We used a machine-learned model to estimate what the named method would give for every value below; these are not calculations or measurements. Some random noise has been added.

With exchange and correlation described by ML-r2SCAN, the relaxed separation work (lower of the values for leaving the impurity on the film or on the substrate) for the Cu(111)/HfGeO4(001) (scheelite structure) stack with an amount of H equivalent to 2/3 ML between the layers (remark: not checked against measurements) is about 0.2 J/m².
If you need the pair binding strength (energy by which the neutral pair lies below its separate neutral constituents) for the nearest-neighbour pair of the Hf_Ge substitutional defect and substitutional Zn on the Si site in SiGe, ordered as zinc blende (the real alloy is random), ML-HSE06 gives 0.9 eV.
System: a vacancy whose nearest neighbours include three Sb in Si (Fd-3m) after capturing an interstitial Li atom; functional: ML-HSE06; interstitial binding energy (relative to the existing neutral cluster and a distant neutral interstitial, positive if bound): 0.97 eV.
For the interfacial work of separation of Al3Sc(111) deposited over 0.75 ML of Mn on C49-type TiSi2(010) (remark: not checked against measurements), ML-r2SCAN yields 2.8 J/m2.
Using ML-r2SCAN+rVV10, we find that the work of separation (relaxed, with the impurity staying on whichever surface gives the lower energy) for Ba(110) bonded to TaN-ended ε-Fe2N-type Ta2N(10-11) with 2.25 ML of Cl in between (remark: this method has passed no lab check, and failed one on pairs that react) is 0.7 J/m2.
The interfacial work of separation (both surfaces relaxed, impurity retained by the one that binds it more strongly) that ML-r2SCAN assigns to a layer of Mg(0001) on a substrate of anti-rutile-type Ti2N(111) with Cl at 3/4 monolayer coverage sandwiched between them (remark: not checked against measurements) is about 0.4 J/m².
Note that the ML-HSE06 pair stabilization energy (energy saved by combining two neutral defects into a neutral complex) for a defect pair in SnO2 (P42/mnm) with As substituting for O next to a single Co interstitial is 2.0 eV.
For the cluster binding energy (isolated neutral vacancy and dopants minus the neutral cluster) for a vacancy whose nearest neighbours include two Sn in Ge (Fd-3m), the ML-HSE06 value is about 1.0 eV.
Q: What is the ML-HSE06 binding energy (cost of moving the two defects far apart, all species neutral) for AlN (P63mc) with a single Ni interstitial sitting right next to Si occupying one N site? A: about 5.52 eV.
The table lists the ML-r2SCAN+rVV10 relaxed interfacial work of separation for Pt(001) on rutile-type RuO2(110) with H impurities at 7.1e14 cm⁻² trapped beneath the film (remark: this method has passed no lab check, and failed one on pairs that react) as 1.6 J/m².
[ML-r2SCAN+rVV10] The relaxed separation energy per unit area for the TiN(001)/rhombohedral trifluoride-type AlF3(01-12) interface with 4.2e14 S atoms per square centimetre (remark: this method failed a lab check: a work of adhesion's change between two substrates) is 0.6 J/m2.
[ML-HSE06] The pairing energy (isolated neutral defects minus neutral pair, positive if bound) for the nearest-neighbour configuration of Pd at a site normally held by Hf and a single Hf vacancy in hafnon, HfSiO4 is 1.5 eV.
The solute segregation energy (energy with the dopant at its preferred interface site less that with it in the semiconductor) for Mg on Si(110) with interstitial Ru at the interface (remark: an idealized interface), according to ML-r2SCAN, is about -1.9 eV.
Within the ML-HSE06 approximation, the vacancy-dopant cluster binding energy (amount by which the neutral cluster lies below all its isolated neutral parts) for a vacant site bordered by two N and one Sb in substitutional positions in Si takes the value 6.5 eV.
The ML-HSE06 binding energy of the added interstitial for the vacancy-centred Zn2V cluster in silicon with an interstitial Zn atom attached (remark: all defects neutral) is 3.40 eV.
ML-HSE06 | interstitial S with Na at a site normally held by Si as its nearest neighbour in α-quartz SiO2 (remark: all defects neutral) | defect-defect binding energy | 7.91 eV
